Machine-learning estimates, not calculations

Compound; Symmetry; System; Theory; Remark; Result
diamond; -; Mg atom at an interstitial site, q = 0; surrogate HSE06; -; kinetic barrier to long-range diffusion 1.9 eV
monoclinic HfO2; P21/c; B at a Hf site next to Ni in place of one Hf atom; ML-HSE06; shallow levels aren't counted; transition level above valence band (0/-1) 1.27 eV
tetragonal SrTiO3; -; nearest-neighbour pair of Sn occupying one Ti site and the V_Ti defect; surrogate HSE06; shallow levels aren't counted; transition level for 0/-4 relative to the VBM 1.27 eV
B1 MgO; -; As on O's site next to Ti on Mg's site; surrogate HSE06; -; binding energy (positive if they attract) (As_O(+3) + Ti_Mg(+2) → As_O–Ti_Mg(+5)) -1.44 eV
β-Ga2O3; C2/m; Fe at a site normally held by Ga paired with the Cd-on-Ga substitution at nearest-neighbour distance; surrogate HSE06; shallow levels aren't counted; +2/+1 level, VBM-referenced 0.25 eV
LaAlO3; R-3c; +1 state of interstitial Pt atoms, rhombohedral; surrogate HSE06; -; kinetic barrier to long-range diffusion 1.91 eV
cubic InP; F-43m; Y substituting for In directly beside a single Li atom replacing In; ML-predicted HSE06; -; binding energy of the neutral pair 0.19 eV
wurtzite ZnO; P63mc; P substituting for O paired with Ag substituting for Zn at nearest-neighbour distance; ML-estimated HSE06; shallow levels aren't counted; E(+4/+2) − E_VBM 0.7 eV
α-Al2O3; R-3c; C_Al-Ni_Al complex; ML-predicted HSE06; -; charge-conserving binding energy for C_Al(+1) + Ni_Al(+1) → C_Al–Ni_Al(+2) 0.79 eV
diamond cubic Si; Fd-3m; interstitial Co next to interstitial Li; surrogate HSE06; -; complex binding energy for total charge 0 0.27 eV
2H-MoS2; P63/mmc; single N atom replacing S in the first coordination shell of one K atom in place of a host Mo atom; estimated HSE06; -; binding energy (Fermi level at mid-gap) 0.61 eV
wurtzite AlN; P63mc; complex of a vacancy on the Al sublattice and substitutional Mn on the Al site at nearest-neighbour separation; ML-HSE06; -; binding energy for all-neutral constituents 0.72 eV
alpha-quartz SiO2; P3221; Li-on-Si substitution next to an extra Na atom between lattice sites; ML-predicted HSE06; -; energy gain upon Li_Si(0) + Na_i(+1) → Li_Si–Na_i(+1) 1.27 eV
GeO2; P3121; S(i), q = -2, α-quartz; ML-r2SCAN; -; migration barrier 0.54 eV
hexagonal GaN; -; Cu_Ga-F_N complex; estimated HSE06; -; energy released by the reaction Cu_Ga(-2) + F_N(+2) → Cu_Ga–F_N(0) 2.79 eV
zinc-blende GaAs; -; first-neighbour pair formed by the Mg_Ga substitutional defect and a single Ni atom replacing Ga; ML-predicted HSE06; -; complex binding energy, Mg_Ga(-1) + Ni_Ga(0) + h⁺ → Mg_Ga–Ni_Ga(0) 0.15 eV
zinc-blende GaP; F-43m; N at a site normally held by P paired with a single C atom replacing Ga at nearest-neighbour distance; estimated HSE06; shallow levels aren't counted; position of the 0/-1 level above the VBM 1.44 eV
rutile SnO2; P42/mnm; Cd at a site normally held by Sn in the first coordination shell of one Ba atom in place of a host Sn atom; surrogate HSE06; shallow levels aren't counted; (0/-1) level measured from the valence band maximum 1.2 eV
ZnTe; F-43m; W migration by the vacancy mechanism, zinc-blende, on Zn's site, paired with a vacancy of Zn, charge -1; surrogate r2SCAN; -; kinetic barrier to long-range diffusion 1.69 eV
SiC; P63mc; titanium migration by the interstitial mechanism, 4H, charge +4; surrogate r2SCAN; -; migration barrier 2.23 eV
ZrSiO4; I41/amd; single P atom replacing Si and a single Ga atom replacing Zr on neighbouring sites; ML-estimated HSE06; -; binding energy for all-neutral constituents 5.82 eV
HfZrO4; Pc; Na on the Zr sublattice adjacent to the Ta-on-Hf substitution, an ordered alloy; ML-predicted HSE06; -; binding energy of the neutral pair 4.15 eV
zinc-blende ZnS; -; interstitial N with C substituting for S as its nearest neighbour; ML-HSE06; -; binding energy associated with C_S(+1) + N_i(+1) → C_S–N_i(+2) 2.43 eV
cubic BN; -; Be substituting for B directly beside Re substituting for B; ML-predicted HSE06; shallow levels aren't counted; E(+1/0) − E_VBM 3.21 eV